## FeSi in C2/m, No. 12, (001)-oriented surface
ML-DFT (r2SCAN) results
vacuum work function: 4.51 eV

## Ta2Zr3SiC4 in P3m1, No. 156
ML-PBEsol+SOC results
resistivity ρ at 300 K: 32.6 μΩ cm

## AlInI3N7 in P-421m
ML-DFT (r2SCAN) results
rigidity modulus: 15.1 GPa

## RhAg6Cr6F27 in Pnma, No. 62
ML-hybrid DFT (HSE06) results
high-frequency relative permittivity: 2.72

## a-Ti15.6Y12.4Zr7.4O64.6
ML-r2SCAN with HSE06's shift results
remark: a learned potential made the glass; this method failed a lab check
estimated Tauc optical gap: 4.37 eV

## crystalline Ti on amorphous SiO2
ML-DFT (r2SCAN) results
remark: a learned potential made the glass; this method failed a lab check
effective metal work function: 3.70 eV

## PtTe/1L GeSe junction
ML-r2SCAN+rVV10 with HSE06 band edges results
remark: this method failed a lab check
electron injection barrier: 1.42 eV

## CsPbCl3(100)/ZrS3(001) stack
ML-r2SCAN+rVV10 with HSE06 band edges results
band offset VBM(CsPbCl3) − VBM(ZrS3): 1.79 eV

## BaMn2O11P2 in R-3c, No. 167, (10-14)-oriented surface, from the bulk band edges
ML-DFT (r2SCAN) results
ionisation energy: 7.53 eV

## HfGeAs in Cmcm, No. 63, (021)-oriented surface
an ML model of the study of adsorption in HSE06 (starting from r2SCAN's structures) results
DFT-HSE06 adsorption energy of atomic nitrogen: -0.32 eV

## Pr6C2Br5Cl5 in Pm, No. 6, (001)-oriented surface
ML-r2SCAN+rVV10 results
γ_surf: 0.24 J/m^2

## Pd5CaAs2 in I4/mmm, No. 139, (103)-oriented surface
ML-DFT (r2SCAN) results
vacuum work function: 4.17 eV

## zirconium-phosphorus metallic glass (78 at.% Zr and 22 at.% P, mass density 2.560 g cm⁻³)
ML-r2SCAN+rVV10 results
remark: a learned potential made the glass
formation energy: -0.56 eV per atom

## amorphous Bi42Sb27S31
ML-r2SCAN with HSE06's shift results
remark: a learned potential made the glass; this method failed a lab check
estimated Tauc optical gap: 0.62 eV

## Ta2Si on Cd2SeTe(001)
ML-DFT (r2SCAN) results
interfacial energy σ: 1.12 J/m^2

## Ge2MnO in Cmcm, No. 63
ML-DFT (r2SCAN) results
enthalpy of formation: -0.62 eV per atom